Machine-learning estimates, not calculations

baddeleyite (ZrO$_{2}$), $\mathrm{Hf_{Zr}}$–$\mathrm{Fe_{Zr}}$ complex by ML-hybrid DFT (HSE06) (remark: shallow levels aren't counted) -> transition level ε(1-/2-) measured down from the CBM 1.85 eV
4H-SiC, $\mathrm{Mg_{C}}$–$\mathrm{Ga_{C}}$ complex by ML-estimated hybrid DFT (HSE06) -> pair binding energy (Fermi energy at the valence band edge, > 0 is attractive) 0.76 eV
wurtzite GaN [#186], interstitial Fe diffusion, 3+ charge state by ML-DFT (r2SCAN) -> migration barrier 1.65 eV
HfO2 [Pca21], N migration by the vacancy mechanism, polar orthorhombic, on O's site, paired with a vacancy of O, charge -1 by ML-estimated hybrid DFT (HSE06) -> migration barrier 3.04 eV
diamond cubic Si, interstitial vanadium complexed with substitutional Se by ML-predicted hybrid DFT (HSE06) (remark: shallow levels aren't counted) -> transition level ε(2+/1+) measured from the VBM 0.12 eV